# Properties predicted by machine learning for possibly hypothetical materials (not simulated directly)

NaO(10-10) [P-62m] on top of MoSe2(0001) [P6_3/mmc] by ML-r2SCAN+rVV10 with HSE06 band edges -> valence offset (film less substrate) -0.28 eV
Li2S(110) [Fm-3m] on top of CuInSe2(110) [I-42d] by ML-r2SCAN+rVV10 with HSE06 band edges -> valence offset (film less substrate) -1.65 eV
Pnnm FeAs2(001) on P63/mmc MoS2(0001) by ML-r2SCAN+rVV10 with HSE06 band edges -> valence offset (film less substrate) 0.15 eV
P4/nmm SrHCl(001) on I4/mmm Sr2ZnN2(110), fit 3 by ML-r2SCAN+rVV10 with HSE06 band edges -> valence offset (film less substrate) -2.95 eV
CaO2(001) [I4/mmm] on top of C(110) [Fd-3m] by ML-r2SCAN+rVV10 with HSE06 band edges -> valence offset (film less substrate) 0.78 eV
Li2Se(110) [Fm-3m] on top of Cu2ZnSnS4(100) [I-4] by ML-r2SCAN+rVV10 with HSE06 band edges -> valence offset (film less substrate) -0.51 eV
Cu2HgSiSe4(010) [Pmn2_1] on top of RbPrSe2(0001) [R-3m] by ML-r2SCAN+rVV10 with HSE06 band edges (remark: 4f levels left out) -> valence offset (film less substrate) -1.18 eV
Fm-3m SrO(100) on P63mc ZnO(11-20) by ML-r2SCAN+rVV10 with HSE06 band edges -> valence offset (film less substrate) -0.08 eV
Al2O3(0001) [R-3c] on top of BaSnO3(100) [Pm-3m] by ML-r2SCAN+rVV10 with HSE06 band edges -> valence offset (film less substrate) -0.58 eV
ZrS2(0001) [P-3m1] on top of AlNbO4(001) [C2/m] by ML-r2SCAN+rVV10 with HSE06 band edges -> valence offset (film less substrate) 1.35 eV
KMnF3(100) [Pm-3m] on top of GeTe(11-20) [R3m] by ML-r2SCAN+rVV10 with HSE06 band edges -> valence offset (film less substrate) -1.28 eV
P4mm PbTiO3(100) on P63/mmc InGaO3(0001) by ML-r2SCAN+rVV10 with HSE06 band edges -> valence offset (film less substrate) 1.61 eV